These calculated values have been blurred a little, so none is exact

monoclinic HfO2 (space group P21/c), Mg on the Hf site paired with a Sr_Hf substitution by approximate HSE06 (remark: the host may rearrange around Mg_Hf–Sr_Hf(0); the host may rearrange around Mg_Hf–Sr_Hf(-2)) -> energy of the 0/-2 transition above the valence band top 0.87 eV
wurtzite GaN, nearest-neighbour pair of substitutional Li on the Ga site and the Be interstitial by approximate HSE06 (remark: Li_Ga–Be_i(0) can rearrange into a lower defect; Li_Ga–Be_i(0) is lower with its parts further apart; Li_Ga–Be_i can rearrange into a lower defect) -> binding energy (positive if they attract) (Fermi level at the conduction band's bottom) 3.71 eV
Cu2O (space group Pn-3m), nearest-neighbor pair of a vacancy on the Cu site and a Zn atom occupying a Cu site by approximate HSE06 (remark: the host may rearrange around v_Cu(0)) -> binding energy with pair and constituents neutral 2.01 eV
wurtzite AlN, nearest-neighbor pair of silicon at an aluminum site and oxygen on the nitrogen site by approximate HSE06 -> ε(+2/0) referenced to the valence band edge 3.67 eV
β-Si3N4, vacancy on the N sublattice as a nearest neighbour of Ti on the Si sublattice by approximate HSE06 -> thermodynamic 0/-1 level above the valence band 2.7 eV
silicon, single S atom replacing Si immediately neighbouring O at an interstitial site by approximate HSE06 -> binding energy (Fermi level at the conduction band's bottom) 0.78 eV
bulk hexagonal BN, Mg at a B site beside B replacing a N atom by approximate HSE06 (remark: B_N–Mg_B(+3) may not be converged) -> ε(+3/+2) above the valence band maximum 0.87 eV
Hf0.5Zr0.5O2 in hafnia's polar orthorhombic form, with Hf and Zr in alternate (001) planes, Y on Hf's site next to a vacancy of O by approximate HSE06 -> -1/-3 thermodynamic level (from VBM) 4.79 eV
4H-SiC, nearest-neighbor pair of Sc in place of one Si atom and a Mg_Si substitution by approximate HSE06 -> ε(+1/0) measured down from the conduction band edge 3.32 eV
monoclinic ZrO2 (space group P21/c), Hf on Zr's site next to N on O's site by approximate HSE06 -> +4/+2 level below the conduction band minimum 4.21 eV
β-Ga2O3, complex of an iron atom occupying a gallium site and nitrogen substituting for oxygen by approximate HSE06 (remark: the host may rearrange around Fe_Ga–N_O(+5); Fe_Ga–N_O(+5) may not be converged) -> binding energy at E_F = the host's own trapped hole's level -0.56 eV
tetragonal SrTiO3 (space group I4/mcm), first-neighbour pair formed by the Mg_Ti substitutional defect and Nb on the Ti sublattice by approximate HSE06 (remark: sensitive to the host's soft mode; the perfect host can distort, which the reference lacks) -> energy lowering upon pairing, Mg_Ti(-2) + Nb_Ti(+1) → Mg_Ti–Nb_Ti(-1) -0.05 eV
alpha-Al2O3 (space group R-3c), Y_Al substitutional defect in the first coordination shell of the La_Al substitutional defect by approximate HSE06 -> binding energy (positive if they attract) (between neutral defects) 0.45 eV
InGaZnO4 (space group P2/m), Sn on the Ga sublattice in the first coordination shell of F substituting for O, an ordered alloy by approximate HSE06 -> binding energy for all-neutral constituents 0.21 eV
bulk 2H-MoS2, nearest-neighbor pair of a S vacancy and a S vacancy by approximate HSE06 (remark: v_S–v_S(-3) has its parts in two layers) -> binding energy of the complex formed via v_S(-2) + v_S(-1) → v_S–v_S(-3) -0.01 eV
SnO (space group P4/nmm), Zn in interstitial configuration [+2], tetragonal by approximate r2SCAN -> migration energy (within the (0 0 1) plane) 1.18 eV